Rough figures, taken from calculations and perturbed at random

approximate HSE06 run on 4H-CSi, F(C)-Al(Si) complex finished: binding energy of the complex (Fermi energy at mid-gap, energy cost of separating the pair) = 1.3 eV